Estimated by a model fitted to DFT

P21/m ZrTe3(001) grown on Ia-3 Mg3P2(100) was studied in ML-r2SCAN+rVV10 (remark: this method failed a lab check: work of separation), where its work of separation per unit area equals 0.39 J m-2.